Surrogate-model predictions

4H-SiC, complex of Se on the Si site and N in an interstitial position (Se_{Si}–N_{i}); surrogate HSE06 hybrid DFT; complex binding energy (energy cost of separating the pair) for (Se_{Si}–N_{i})^0 formed from Se_{Si}^+ + N_{i}^-: 1.27 eV
monoclinic HfO2 in P21/c, interstitial Be next to interstitial Mn; estimated HSE06 hybrid DFT; complex binding energy (energy cost of separating the pair) for Fermi level at the host's own trapped hole's level: -1.87 eV